Values estimated by a neural network for possibly hypothetical materials (not calculations):

formula & theory & remark & static relative permittivity \\
\hline
amorphous Al58B29Ga13 oxide & ML-DFT (r2SCAN) & a learned potential made the glass & 7.41 \\
glassy Pb–Ta–O (19.1 at.% Pb, 17.6 at.% Ta and 63.2 at.% O) & ML-DFT (r2SCAN) & a learned potential made the glass & 21.7 \\
glassy P–Y–Ge–O (14.1 at.% P, 11.5 at.% Y, 7.2 at.% Ge and 67.1 at.% O) & ML-DFT (r2SCAN) & a learned potential made the glass & 8.8 \\
glassy La–Hf–O (25.1 at.% La, 12.4 at.% Hf and 62.5 at.% O) & ML-DFT (r2SCAN) & a learned potential made the glass & 23.9 \\
glassy Zr–Si–B–O–N (14.8 at.% Zr, 11.8 at.% Si, 11.4 at.% B, 45.2 at.% O and 16.7 at.% N) & ML-DFT (r2SCAN) & a learned potential made the glass & 11.6 \\
amorphous P18Ge15As12Se55 & ML-DFT (r2SCAN) & a learned potential made the glass & 10.2 \\
glassy CaSbTe (atomic ratio Ca:Sb:Te = 11:40:49) & ML-DFT (r2SCAN) & a learned potential made the glass & 36.4 \\
glassy Hf–Zr–Si–O–N (26.1 at.% Hf, 6.3 at.% Zr, 2.8 at.% Si, 53.1 at.% O and 11.7 at.% N) & ML-DFT (r2SCAN) & a learned potential made the glass & 20.8 \\
glassy B–Te–Pb–O (35.2 at.% B, 3.2 at.% Te, 1.2 at.% Pb and 60.4 at.% O) & ML-DFT (r2SCAN) & a learned potential made the glass & 4.82 \\
glassy Hf–La–Pb–O–N (26.8 at.% Hf, 8.5 at.% La, 5.3 at.% Pb, 35.1 at.% O and 24.4 at.% N) & ML-DFT (r2SCAN) & a learned potential made the glass & 24.7 \\
amorphous Te90N10 at 2.255 g/cm³ & ML-DFT (r2SCAN) & a learned potential made the glass & 34.5 \\
glassy Nb–Al–Zr–Si–O (14.5 at.% Nb, 8.4 at.% Al, 5.5 at.% Zr, 3.9 at.% Si and 67.7 at.% O) & ML-DFT (r2SCAN) & a learned potential made the glass & 15.1 \\
glassy Si–Na–O (32.7 at.% Si, 1.4 at.% Na and 66 at.% O) & ML-DFT (r2SCAN) & a learned potential made the glass & 4.04 \\
amorphous Ta57Zn43 oxide & ML-DFT (r2SCAN) & a learned potential made the glass & 17.3 \\
glassy Ti–La–Ba–O (24.7 at.% Ti, 7.5 at.% La, 3.6 at.% Ba and 64.2 at.% O) & ML-DFT (r2SCAN) & a learned potential made the glass & 25.1 \\
glassy GeSbTeSe (atomic ratio Ge:Sb:Te:Se = 10:48:14:28) & ML-DFT (r2SCAN) & a learned potential made the glass & 35.5 \\